Provenance: each value below was estimated by a machine-learned model emulating the named method, and none was calculated or measured. Some random noise has been added.

Going by ML-estimated HSE06, the cumulative binding energy for the dopant-decorated vacancy SNV in Ge (Fd-3m) (remark: all defects neutral) should be 4.1 eV.
We report the ML-estimated r2SCAN segregation energy (minimum dopant energy over interface sites minus its energy within the semiconductor) for the ScIr2/SiGe(110) heterointerface hosting Mg on a host lattice site (remark: an idealized interface) as about -1.8 eV.
The short answer is that the ML-estimated r2SCAN+rVV10 film-substrate work of separation (including relaxation, with the impurity remaining on the surface where it is more stable) for Sn(100)/ZnAl2O4(001) (spinel structure) with S at an areal density of 2.3 nm^-2 between film and substrate (remark: this method failed a lab check: a work of adhesion's change between two substrates) is 0.66 J/m2.
The ML-estimated r2SCAN+rVV10 result for the impurity-modified work of separation of Ru(0001) on In2O3(0001) (corundum structure) with an amount of F equivalent to 0.69 ML between them (remark: this method failed a lab check: a work of adhesion's change between two substrates) is 0.8 J/m².
We consider Mo(110) in contact with B-ended TiB2(0001) (aluminium diboride structure) across an interface containing S impurities at 9.5e14 cm⁻² (remark: not checked against measurements), for which the ML-estimated r2SCAN relaxed interfacial work of separation is about 0.4 J/m².
The ML-estimated HSE06 data give the defect-pair binding energy (all species neutral, positive for attraction) for a pair of adjacent defects in SiGe comprising a single Ru interstitial and an interstitial Ni atom as about 0.95 eV.
The interface segregation energy (referenced to the dopant inside the semiconductor, negative if the best interface site attracts it) obtained with ML-estimated r2SCAN for the YGa6 (relaxed from COD 1523759)/Si(111) interface with a single C interstitial (remark: an idealized interface) is -2.0 eV.
The predicted film-substrate work of separation (including relaxation, with the impurity remaining on the surface where it is more stable) for the Au(001)/Ru-ended caesium chloride-type RuSi(111) interface with 6.0 atoms of S per square nanometre (remark: not checked against measurements), using ML-estimated r2SCAN, is 0.21 J/m2.
Modelling O at an interstitial site at the interface of HfGe (FeB type) on SiGe(001) (remark: an idealized interface) with ML-estimated r2SCAN, one finds that the bulk-to-interface segregation energy is -1.4 eV.
If you need the pair binding energy for SiGe, ordered as zinc blende (the real alloy is random) containing an interstitial Cr atom and La occupying one Si site as nearest neighbours (remark: all defects neutral), ML-estimated HSE06 gives 1.74 eV.
The ML-estimated r2SCAN functional places the work of separation (relaxed separated slabs minus the joined interface, per unit area, with the impurity on its preferred side) for Ag(001) on C40-type TaSi2(0001) with S impurities at 8.1e14 cm⁻² where the two meet (remark: not checked against measurements) at 0.79 J/m².
Going by ML-estimated r2SCAN, the segregation energy (negative when the best interface site is more stable than a site inside the semiconductor) for interstitial Zn at the interface between Yb (fcc) and Si(110) (remark: an idealized interface) should be -3.1 eV.
The ML-estimated HSE06 result for the binding energy (separated minus paired, all defects neutral) of one Hf atom in an interstitial position immediately neighbouring one Ga atom in place of a host Si atom in SiGe (F-43m) is 2.2 eV.
Our ML-estimated r2SCAN estimate of the minimum segregation energy (interface minus semiconductor interior, at the most favourable site) for one In atom in place of a host Si atom at the interface of VIr (relaxed from COD 2310206) on Si(111) (remark: an idealized interface) is -0.9 eV.
According to ML-estimated r2SCAN+rVV10, the relaxed separation work for Be(0001) on YB2(10-11) (aluminium diboride structure) with 6.3 atoms of Mn per square nanometre trapped beneath the film (remark: this method has passed no lab check, and failed one on pairs that react) equals 3.47 J/m2.
Here the relaxed work of separation for HfSiO4(100) (zircon structure) coated with Ni(111), with 5.1 atoms/nm² of Cl at the boundary (remark: not checked against measurements) is given by ML-estimated r2SCAN as 0.05 J/m2.
If ML-estimated r2SCAN is used for one Bi atom in place of a host Si atom where NiGe meets Si(001) (remark: an idealized interface), the resulting minimum segregation energy (interface minus semiconductor interior, at the most favourable site) is -0.7 eV.
The ML-estimated HSE06 value of the pair stabilization energy (energy saved by combining two neutral defects into a neutral complex) for a complex of Na substituting for Si and Pd on the Ge sublattice at nearest-neighbour separation in SiGe, ordered as zinc blende (the real alloy is random) is 1.5 eV.
